About these data: all values are estimated by a machine-learned model of the named method and are neither calculated nor measured. Some random noise has been added.

At the ML-r2SCAN level, the relaxed work of adhesion for K(110) on GaN(10-10) with 1.1e15 Si atoms per square centimetre where the two meet (remark: not checked against measurements) is 1.2 J m⁻².
ML-r2SCAN film-substrate work of separation (including relaxation, with the impurity remaining on the surface where it is more stable) for an interface holding a sheet density of 1.4e15 F atoms per cm² between Ni(001) and PdCoO2(01-12) (remark: not checked against measurements): 0.60 J m⁻².
For Mo at an interstitial site at the junction of Zn and Si(110) (remark: an idealized interface), we find the ML-r2SCAN dopant segregation energy (best interface site relative to the semiconductor interior, negative if the interface is preferred) to be -1.73 eV.
The ML-r2SCAN+rVV10 data give the interfacial work of separation (both surfaces relaxed, impurity retained by the one that binds it more strongly) for LiAlO2(100) coated with Ru(0001), with 4.2e14 atoms/cm² of F at the boundary (remark: this method failed a lab check: a work of adhesion's change between two substrates) as 0.7 J m⁻².
With ML-HSE06, the binding energy Eb (positive = bound) for neutral pair from neutral constituents for a chromium substitutional next to an iron substitutional in α-Ge is 1.68 eV.
The ML-r2SCAN value of the relaxed separation energy per unit area for a film of Cr(110) on KCl(110) with an amount of C equivalent to 0.17 ML at the interface (remark: not checked against measurements) is about 0.0 J m⁻².
The predicted impurity-modified work of separation for a film of Cr(110) on YSi(111) with N at an areal density of 5.3 nm^-2 at the interface (remark: not checked against measurements), using ML-r2SCAN, is 2.7 J m⁻².
In this work, the relaxed film-substrate work of separation for CuPd(110) bonded to PdCoO2(01-12) with S at a coverage of 3/4 ML in between (remark: not checked against measurements) at the ML-r2SCAN level is 0.95 J m⁻².
Result for Li(110) on AlN(11-20) with a sheet density of 3.7e14 Cl atoms per cm² where the two meet (remark: not checked against measurements), ML-r2SCAN level, film-substrate work of separation (including relaxation, with the impurity remaining on the surface where it is more stable): 1.10 J m⁻².
